ML-r²SCAN gives AuInRe4 (F-43m) a μ_0M_s of 0.027 T.

ML-r²SCAN predicts that As2BrLa3O7 (P4_2/mnm) (for T = 300 K) has a lattice contribution to the thermal diffusivity of 0.78 mm²/s.

ML-r²SCAN gives Cu9Mg5Nb6SiZr6 (Cmmm) a lowest plasmon excitation energy of 15.8 eV.

ML-r²SCAN predicts that CdHgS4Zn2 (Ima2) has a phonon free energy at 50 K of 33.2 meV atom⁻¹.

ML-r²SCAN gives the (100) surface of FeNbO4 (C2/m) a filled surface-state level above E_v of 0.427 eV.

ML-r²SCAN predicts that silver pyrosilicate (Ag6Si2O7) (P2/c) has a pressure coefficient of the band gap dE_g/dP of -1 meV/GPa.

ML-r²SCAN gives CdInAlSe2S2 (C2) (at 300 K) a lattice contribution to the thermal diffusivity of 3.17 mm²/s.

ML-r²SCAN gives In4NbSe4Ti3Y4 (P3m1) a ρλ along the most favorable axis of 27.1 ×10⁻¹⁶ Ω m².

ML-r2SCAN+rVV10 gives Ag3Bi6Fr15P2Sb2 (P-1) a predicted E_g^SOC of 0.60 eV.

ML-r2SCAN+rVV10 gives Fm-3m cobalt(100) on top of P4/nmm lanthanum oxyfluoride (001) a dipole potential step across the interface of 0.27 eV.

ML-r²SCAN gives K2O24P6Pa3Rb (P3m1) a DOS effective mass m_d* of the conduction band of 38 mₑ.

ML-r2SCAN+rVV10 predicts that Ca2SnSe2S2 (P21/m) has a ΔE to next CB of 0.56 eV.

ML-r²SCAN predicts that BaCa2GeIn2 (Cmcm) has an interband contribution to ε_2 at 2 eV of 17.5.

ML-r²SCAN predicts that GeMg3Y4 (P4/mmm) has a Pugh ratio (K/G) of 1.78.

ML-r²SCAN predicts that IIr15V16 (Cm) has an energy gain of the FM state over the most stable alternative spin configuration of -7 meV per magnetic atom.

ML-r²SCAN gives O6PbSnTi2 (P4/mmm) an average phonon frequency ⟨ω⟩ of 303 cm-1.